Q: What does ML-r²SCAN+U give for BaCa(O2)2 (space group P21) (at 300 K)?
A: The phonon thermal diffusivity is 0.9 mm²/s.

Task: estimate the ML-r²SCAN+rVV10 result for HgMgTe2 (space group P-4m2) (at 300 K).
Answer: phonon thermal diffusivity 1.0 mm²/s

Q: What does ML-r2SCAN meta-GGA give for CuMnGa2O4 (space group P-6m2) (at 300 K)?
A: The phonon thermal diffusivity is 7 mm²/s.

Q: What does ML-r2SCAN meta-GGA give for SrGa4Se7 (space group Pmn21) (at 300 K)?
A: The phonon thermal diffusivity is 0.4 mm²/s.

Task: estimate the ML-r²SCAN+U result for FeRhWF9 (space group R-3m) (at 300 K).
Answer: phonon thermal diffusivity 1.9 mm²/s

Task: estimate the ML-r2SCAN meta-GGA result for SrAu2S4 (space group I41/a) (at 300 K).
Answer: phonon thermal diffusivity 5 mm²/s

Q: What does ML-r2SCAN meta-GGA give for ZrSi2N4 (space group Cc) (at 300 K)?
A: The phonon thermal diffusivity is 6 mm²/s.

Task: estimate the ML-r²SCAN+rVV10 result for CsYZnSe3 (space group Cmcm) (at 300 K).
Answer: phonon thermal diffusivity 1.2 mm²/s

Task: estimate the ML-r²SCAN+U result for Ba2PbMnO6 (space group P21/c) (at 300 K).
Answer: phonon thermal diffusivity 0.8 mm²/s

Q: What does ML-r2SCAN meta-GGA give for Rb6Be3Cu6Si2O13 (space group P4/mmm) (at 300 K)?
A: The phonon thermal diffusivity is 0.7 mm²/s.

Task: estimate the ML-r²SCAN+rVV10 result for Mn4S3O (space group Pmn21) (at 300 K).
Answer: phonon thermal diffusivity 2.6 mm²/s

Task: estimate the ML-r2SCAN meta-GGA result for Mg2RaO3 (space group Imm2) (at 300 K).
Answer: phonon thermal diffusivity 2.9 mm²/s

Task: estimate the ML-r2SCAN meta-GGA result for Sr7Ru2O12 (space group R32) (at 300 K).
Answer: phonon thermal diffusivity 1.0 mm²/s

Task: estimate the ML-r2SCAN meta-GGA result for Ba4SiHf2O10 (space group Cmce) (at 300 K).
Answer: phonon thermal diffusivity 0.9 mm²/s

Q: What does ML-r²SCAN+U give for Ni4Ta2O9 (space group P-3c1) (at 300 K)?
A: The phonon thermal diffusivity is 2.7 mm²/s.

Q: What does ML-r²SCAN+rVV10 give for Mg2Zn3Sn5As7P3 (space group P-3m1) (at 300 K)?
A: The phonon thermal diffusivity is 2.6 mm²/s.

Task: estimate the ML-r2SCAN meta-GGA result for CsAlH5As3O12 (space group Cc) (at 300 K).
Answer: phonon thermal diffusivity 0.7 mm²/s

Task: estimate the ML-r²SCAN+rVV10 result for AgIn2AsSe2 (space group I-4m2) (at 300 K).
Answer: phonon thermal diffusivity 0.9 mm²/s

Task: estimate the ML-r²SCAN+rVV10 result for AgMg2AlS4 (space group Pmn21) (at 300 K).
Answer: phonon thermal diffusivity 1.8 mm²/s

Task: estimate the ML-r²SCAN+rVV10 result for KAlSiS4 (space group I-4) (at 300 K).
Answer: phonon thermal diffusivity 0.9 mm²/s

Q: What does ML-r2SCAN meta-GGA give for H4Co3Ge3O12Br (space group P-43n) (at 300 K)?
A: The phonon thermal diffusivity is 1.8 mm²/s.

Task: estimate the ML-r²SCAN+U result for LiGaTiGeO6 (space group P-1) (at 300 K).
Answer: phonon thermal diffusivity 1.6 mm²/s

Task: estimate the ML-r2SCAN meta-GGA result for BaCaAg2P2 (space group P-3m1) (at 300 K).
Answer: phonon thermal diffusivity 1.6 mm²/s

Q: What does ML-r2SCAN meta-GGA give for CaB2Se4 (space group Cccm) (at 300 K)?
A: The phonon thermal diffusivity is 2.8 mm²/s.